{"formula": "Ga4HgSb4Te", "sg": "No. 160", "case": "Si substituting for Ga", "xc": "ML-hybrid DFT (HSE06)", "remark": "further charges may be stable", "ε(+1/0) − Ev [eV]": 0.6}
{"formula": "InNdAg2O4", "sg": "No. 139", "case": "vacant O site", "xc": "ML-hybrid DFT (HSE06)", "remark": "further charges may be stable; 4f levels left out", "ε(+1/0) − Ev [eV]": 1.2}
{"formula": "TiY2O5", "sg": "No. 62", "case": "Sn substituting for Ti", "xc": "ML-hybrid DFT (HSE06)", "remark": "further charges may be stable", "ε(+1/0) − Ev [eV]": 0.8}
{"formula": "In5TlS6", "sg": "No. 11", "case": "F substituting for S", "xc": "ML-hybrid DFT (HSE06)", "remark": "further charges may be stable", "ε(+1/0) − Ev [eV]": 1.6}
{"formula": "Pb2Te3O8", "sg": "No. 63", "case": "I substituting for Te", "xc": "ML-DD-RSH-CAM", "remark": "further charges may be stable", "ε(+1/0) − Ev [eV]": 2.6}
{"formula": "InFeO3", "sg": "No. 155", "case": "N substituting for O", "xc": "ML-r²SCAN with HSE06 band edges", "remark": "further charges may be stable", "ε(+1/0) − Ev [eV]": 1.0}
{"formula": "BiScF6", "sg": "R-3", "case": "Sc vacancy", "xc": "ML-DD-RSH-CAM", "remark": "further charges may be stable", "ε(+1/0) − Ev [eV]": 2.3}
{"formula": "SnZrO4", "sg": "No. 8", "case": "vacant Zr site", "xc": "ML-r²SCAN with HSE06 band edges", "remark": "further charges may be stable", "ε(+1/0) − Ev [eV]": 1.2}
{"formula": "HfPtO4", "sg": "No. 62", "case": "vanadium substituting for Pt", "xc": "ML-r²SCAN with HSE06 band edges", "remark": "further charges may be stable", "ε(+1/0) − Ev [eV]": 1.4}
{"formula": "MoRhYO6", "sg": "No. 33", "case": "Fe substituting for Rh", "xc": "ML-DD-RSH-CAM", "remark": "further charges may be stable", "ε(+1/0) − Ev [eV]": 0.5}
{"formula": "silicon nitride", "sg": "No. 176", "case": "O substituting for N", "xc": "ML-r²SCAN with HSE06 band edges", "remark": "further charges may be stable", "ε(+1/0) − Ev [eV]": 4.0}
{"formula": "Mg2BaP2", "sg": "No. 164", "case": "native Ba interstitial", "xc": "ML-hybrid DFT (HSE06)", "remark": "further charges may be stable", "ε(+1/0) − Ev [eV]": 1.8}